Estimated by a model fitted to DFT

We ran ML-estimated HSE06 on a Be–In defect pair (Be_Si–In_Si) in c-silicon (remark: shallow levels aren't counted) and found that its double acceptor level (−/2−) above Ev is 0.58 eV.
When Sn migration by the interstitial mechanism in GaSb (F-43m) (zinc-blende, charge 0) is calculated with estimated r2SCAN, the migration barrier is 0.82 eV.
We ran surrogate r2SCAN on the Sb–vacancy pair moving on the Ca sublattice in calcium fluoride (CaF₂) (No. 225) (fluorite-type, singly positive) and found that its migration barrier is 2.66 eV.
When a C–F defect pair (Cᵢ–Fᵢ) in diamond-cubic germanium is calculated with ML-predicted HSE06, the pair binding energy (Fermi level at the conduction band minimum, isolated defects minus complex) is 0.88 eV.
We ran ML-predicted HSE06 on a Si–Ta defect pair (Si_P–Ta_In) in cubic indium phosphide (No. 216) and found that its pair binding energy (Fermi level at the conduction band minimum, isolated defects minus complex) is 0.43 eV.
We ran estimated HSE06 on a B–Na defect pair (B_Ga–Na_In) in CuAu-I ordered InGaAs₂ (No. 115) (modeled as an ordered alloy) and found that its pair binding energy (neutral defects, isolated defects minus complex) is 0.23 eV.
We ran surrogate HSE06 on a Ta–W defect pair (Ta_Mo–W_Mo) in molybdenite (molybdenum disulfide) (No. 194) and found that its pair binding energy ((Ta_Mo–W_Mo) (q = -1) formed from Ta_Mo (q = -1) + W_Mo (q = 0), isolated defects minus complex) is -0.13 eV.
We ran estimated HSE06 on a Be–Sb defect pair (Be_Al–Sb_Al) in α-alumina and found that its pair binding energy ((Be_Al–Sb_Al) (q = -1) formed from Be_Al (q = -1) + Sb_Al (q = 0), isolated defects minus complex) is 0.42 eV.
We ran ML-estimated HSE06 on an I–La defect pair (I_Se–La_W) in 2H-tungsten diselenide and found that its pair binding energy (Fermi level at the conduction band minimum, isolated defects minus complex) is 0.96 eV.
We ran surrogate HSE06 on a Mg–Ta defect pair (Mg_Zn–Ta_Zn) in zinc-blende ZnS (remark: shallow levels aren't counted) and found that its acceptor level (0/−) above Ev is 3.09 eV.
We ran surrogate HSE06 on a Bi–Mg defect pair (Bi_Si–Mg_Ge) in zinc-blende SiGe (modeled as an ordered alloy) and found that its pair binding energy ((Bi_Si–Mg_Ge) (q = +1) formed from Bi_Si (q = +1) + Mg_Ge (q = 0), isolated defects minus complex) is 0.89 eV.
When Geᵢ migration in cuprous oxide (Cu₂O) (No. 224) (cuprite, net charge 0) is calculated with ML-predicted r2SCAN, the migration barrier is 0.43 eV.
When O on Zr's site next to interstitial Cr in monoclinic ZrO2 (P21/c) is calculated with ML-HSE06 (remark: shallow levels aren't counted), the double donor level (2+/+) above Ev is 2.37 eV.
When Fe on Ga's site next to interstitial Cl in wurtzite GaN (P63mc) is calculated with ML-HSE06, the pair binding energy (Fermi level in the middle of the gap, isolated defects minus complex) is 0.38 eV.
We ran ML-predicted HSE06 on a B–Zn defect pair (B_Zr–Zn_Zr) in HZO (HfZrO₄) (No. 7) (modeled as an ordered alloy) and found that its pair binding energy ((B_Zr–Zn_Zr) (q = -3) formed from B_Zr (q = -1) + Zn_Zr (q = -2), isolated defects minus complex) is 0.21 eV.
We ran ML-predicted HSE06 on a Ga–N defect pair (Ga_Al–N_Al) in wurtzite aluminum nitride and found that its pair binding energy ((Ga_Al–N_Al) (q = -2) formed from Ga_Al (q = 0) + N_Al (q = -2), isolated defects minus complex) is 0.18 eV.